Surrogate-model predictions

ML-predicted HSE06 hybrid DFT gives In on Ge's site next to Te on O's site in rutile GeO2 (P42/mnm) an association energy (> 0 is attractive) for (In_Ge–Te_O)⁵⁺ from In_Ge⁺ + Te_O⁴⁺ of 2.52 eV.
estimated HSE06 hybrid DFT gives I on N's site next to a vacancy of Ga in wurtzite GaN (P63mc) an association energy (> 0 is attractive) for (I_N–V_Ga)⁺ from I_N²⁺ + V_Ga⁻ of 4.35 eV.
surrogate HSE06 hybrid DFT predicts that the (Si_As + Al_Ga) complex in zinc blende gallium arsenide has an association energy (> 0 is attractive) for Fermi energy at the conduction band edge of -0.1 eV.
surrogate HSE06 hybrid DFT predicts that Hf on In's site next to Na on In's site in bixbyite In2O3 (Ia-3) has an association energy (> 0 is attractive) for (Hf_In–Na_In)²⁺ from Hf_In⁺ + Na_In⁺ of -0.03 eV.